formula & theory & remark & predicted band gap energy by the Tauc method [eV] \\
\hline
non-crystalline Hf0.68La0.19Lu0.13O1.205N0.423 & ML-r2SCAN with HSE06's shift & a learned potential made the glass; this method failed a lab check & 3.72 \\
non-crystalline Si30Sb18Se52 & ML-r2SCAN with HSE06's shift & a learned potential made the glass; this method failed a lab check & 1.48 \\
non-crystalline 83TiO2–17BaO (mol%) & ML-r2SCAN with HSE06's shift & a learned potential made the glass; this method failed a lab check & 4.18 \\
melt-quenched amorphous Si34.6Bi1.1O51.5N12.9 & ML-r2SCAN with HSE06's shift & a learned potential made the glass; this method failed a lab check & 4.96 \\
amorphous Zr65Ta25Ni10 oxide & ML-r2SCAN with HSE06's shift & a learned potential made the glass; this method failed a lab check & 4.78 \\
non-crystalline Si0.91Ta0.09O1.487N0.372 & ML-r2SCAN with HSE06's shift & a learned potential made the glass; this method failed a lab check & 4.45 \\
amorphous B66Zr23Si11 oxynitride with 17% N & ML-r2SCAN with HSE06's shift & a learned potential made the glass; this method failed a lab check & 4.64 \\
non-crystalline 77.3SiO2–17.8B2O3–4.9Al2O3 (mol%) & ML-r2SCAN with HSE06's shift & a learned potential made the glass; this method failed a lab check & 7.84 \\